Surrogate-model predictions

bixbyite scandium oxide [No. 206], Co$_{\mathrm{i}}$ migration, triply positive / ML-estimated hybrid DFT (HSE06) / migration barrier: 1.95 eV
Ga2O3 [C2/m], In migration by the interstitial mechanism, β-phase, charge +1 / estimated hybrid DFT (HSE06) / migration barrier: 0.97 eV
zinc-blende aluminum arsenide [No. 216], vacancy-assisted diffusion of substitutional N on As sites, singly positive / ML-hybrid DFT (HSE06) / migration barrier: 2.73 eV
Cu2O [Pn-3m], Ta migration by the interstitial mechanism, cuprite, charge +1 / estimated DFT (r2SCAN) / migration barrier: 0.87 eV
anatase titanium dioxide [No. 141], vacancy-assisted diffusion of substitutional Ag on Ti sites, net charge -6 / ML-DFT (r2SCAN) / migration barrier: 2.17 eV
SrTiO3 [I4/mcm], Si migration by the interstitial mechanism, tetragonal, charge +2 / estimated hybrid DFT (HSE06) / migration barrier: 1.28 eV
zinc-blende gallium arsenide [No. 216], vacancy-assisted diffusion of substitutional Nb on Ga sites, singly negative / estimated DFT (r2SCAN) / migration barrier: 2.08 eV
SiC [P63mc], Nb migration by the vacancy mechanism, 4H, on C's site, paired with a vacancy of C, charge -1 / surrogate DFT (r2SCAN) / migration barrier: 4.87 eV
SnO2 [P42/mnm], N migration by the interstitial mechanism, rutile, charge +5 / ML-DFT (r2SCAN) / migration barrier: 0.97 eV
Al2O3 [R-3c], I migration by the interstitial mechanism, corundum, charge +3 / ML-predicted DFT (r2SCAN) / migration barrier: 2.76 eV
zinc-blende cadmium telluride [No. 216], vacancy-assisted diffusion of substitutional Ge on Cd sites, net charge 0 / ML-predicted hybrid DFT (HSE06) / migration barrier: 1.68 eV
Si2N2O [Cmc21], Sn migration by the interstitial mechanism, orthorhombic, charge 0 / estimated hybrid DFT (HSE06) / migration barrier: 0.86 eV
rhombohedral lanthanum aluminate [No. 167], Br$_{\mathrm{i}}$ migration, singly positive / surrogate DFT (r2SCAN) / migration barrier: 1.36 eV
Y3Al5O12 [Ia-3d], Sn migration by the interstitial mechanism, garnet, charge +4 / surrogate hybrid DFT (HSE06) / migration barrier: 1.67 eV
bixbyite indium oxide [No. 206], Fe$_{\mathrm{i}}$ migration, net charge +4 / surrogate DFT (r2SCAN) / migration barrier: 1.26 eV
YF3 [Pnma], Cr migration by the interstitial mechanism, orthorhombic, charge +1 / ML-estimated hybrid DFT (HSE06) / migration barrier: 1.32 eV